These calculated values have been blurred a little, so none is exact

crystal & space group & case & method & remark & result \\
\hline
o-HfO$_2$ & Pca2$_1$, No. 29 & Y–Ti defect pair (YHf–TiHf) & approximate DFT-HSE06 & - & association energy (isolated defects minus complex) for Ti$_{Hf}$ (q = -1) + Y$_{Hf}$ (q = -1) ⇌ (Ti$_{Hf}$–Y$_{Hf}$) (q = -2) -0.3 eV \\
wurtzite AlN & P63mc & Si on Al's site next to interstitial N & approximate DFT-HSE06 & - & association energy (isolated defects minus complex) for Si$_{Al}$ (q = +1) + N$_{i}$ (q = +1) ⇌ (Si$_{Al}$–N$_{i}$) (q = +2) -0.62 eV \\
m-ZrO$_2$ & - & O–Ge defect pair (O$_{i}$–Ge$_{Zr}$) & approximate DFT-HSE06 & - & association energy (isolated defects minus complex) for Ge$_{Zr}$ (q = 0) + O$_{i}$ (q = 0) ⇌ (Ge$_{Zr}$–O$_{i}$) (q = 0) 0.23 eV \\
hexagonal GaN & - & Sc–B defect pair (ScGa–BGa) & approximate DFT-HSE06 & - & association energy (isolated defects minus complex) for neutral defects -0.29 eV \\
diamond cubic Si & - & In–vacancy pair (VSi–InSi) & approximate DFT-HSE06 & - & association energy (isolated defects minus complex) for In$_{Si}$ (q = 0) + V$_{Si}$ (q = +1) ⇌ (In$_{Si}$–V$_{Si}$) (q = +1) 2.71 eV \\
4H-SiC & - & Ga–Ga defect pair (GaSi–GaSi) & approximate DFT-HSE06 & - & association energy (isolated defects minus complex) for Ga$_{Si}$ (q = 0) + Ga$_{Si}$ (q = 0) ⇌ (Ga$_{Si}$–Ga$_{Si}$) (q = 0) 0.57 eV \\
zinc-blende ZnS & F-43m, No. 216 & zinc–sulfur divacancy (VZn–VS) & approximate DFT-HSE06 & - & association energy (isolated defects minus complex) for V$_{S}$ (q = +2) + V$_{Zn}$ (q = -2) ⇌ (V$_{S}$–V$_{Zn}$) (q = 0) 2.24 eV \\
zinc-blende GaP & F-43m & vacancy of Ga next to a vacancy of P & approximate DFT-HSE06 & v_Ga can rearrange into a lower defect; v_P can rearrange into a lower defect & association energy (isolated defects minus complex) for V$_{Ga}$ (q = -3) + V$_{P}$ (q = +1) ⇌ (V$_{Ga}$–V$_{P}$) (q = -2) 2.28 eV \\
tetragonal SnO & - & vacancy–In defect pair (VSn–InSn) & approximate DFT-HSE06 & - & association energy (isolated defects minus complex) for In$_{Sn}$ (q = -1) + V$_{Sn}$ (q = -2) + 2 h⁺ ⇌ (In$_{Sn}$–V$_{Sn}$) (q = -1) 0.24 eV \\
beta-Ga$_2$O$_3$ & C2/m, No. 12 & Zn–Mg defect pair (ZnGa–MgGa) & approximate DFT-HSE06 & - & association energy (isolated defects minus complex) for E$_F$ = E$_v$ + E$_g$/2 -0.43 eV \\
cubic Sc$_2$O$_3$ & - & Zr–F defect pair (ZrSc–FO) & approximate DFT-HSE06 & - & association energy (isolated defects minus complex) for F$_{O}$ (q = 0) + Zr$_{Sc}$ (q = -1) ⇌ (F$_{O}$–Zr$_{Sc}$) (q = -1) 0.1 eV \\
sapphire (Al$_2$O$_3$) & - & Cu–Mg defect pair (Cu$_{i}$–Mg$_{Al}$) & approximate DFT-HSE06 & Mg_Al–Cu_i can rearrange into a lower defect & association energy (isolated defects minus complex) for Mg$_{Al}$ (q = -1) + Cu$_{i}$ (q = +2) ⇌ (Mg$_{Al}$–Cu$_{i}$) (q = +1) 0.89 eV \\